Output of a DFT surrogate for known or invented materials (not calculations):

Sr$_2$Ru$_2$CP$_2$ (C2/m)
functional: ML-r2SCAN meta-GGA
G: 46.6 GPa

SrMnAlF$_7$ (P2/m)
functional: ML-r²SCAN+U
G: 32.4 GPa

Ag2GeOS2 (R3m)
functional: ML-r²SCAN+rVV10
G: 12.6 GPa

La$_{15}$Ga$_{16}$GdO$_{48}$ (P1)
functional: ML-r²SCAN+U
G: 82 GPa